Values estimated by a neural network for real and hypothetical materials (not calculations):

CaGa2TeS6 (C2/c, monoclinic) by ML-r²SCAN shifted to the HSE06 gap => α_dir(589 nm) 0.0 per μm
La2NpPuO6 (P2_1/c, monoclinic) by ML-r²SCAN shifted to the HSE06 gap => α_dir(589 nm) 4.3 per μm
Bi2AlSe2FCl4 (P-1, triclinic) by ML-r²SCAN shifted to the HSE06 gap + spin-orbit coupling => α_dir(589 nm) 6.8 per μm
C2H10Na2N2O8Te2 (C2/c, monoclinic) by ML-r²SCAN+rVV10 shifted to the HSE06 gap => α_dir(589 nm) 0.0 per μm
CaScS2Cl (C2/m) by ML-r²SCAN+rVV10 shifted to the HSE06 gap => α_dir(589 nm) 0.0 per μm
C12H8Cl2Br4Pb (P2_1/c, monoclinic) by ML-r²SCAN+rVV10 shifted to the HSE06 gap => α_dir(589 nm) 0.0 per μm
PAs3O9 (Cc, monoclinic) by ML-r²SCAN+U shifted to the HSE06 gap => α_dir(589 nm) 0.0 per μm
La3NiInS7 (P63) by ML-r²SCAN shifted to the HSE06 gap => α_dir(589 nm) 0.0 per μm
InP3N6 (I-42d, tetragonal) by ML-r²SCAN shifted to the HSE06 gap + spin-orbit coupling => α_dir(589 nm) 0.0 per μm
Rb2CaCd2O4 (C2/m, monoclinic) by ML-r²SCAN shifted to the HSE06 gap => α_dir(589 nm) 0.0 per μm
Li2In2YS4 (C2/m, monoclinic) by ML-r²SCAN shifted to the HSE06 gap => α_dir(589 nm) 1.2 per μm
orthorhombic bismuth chromite by ML-r²SCAN+U shifted to the HSE06 gap => α_dir(589 nm) 0.0 per μm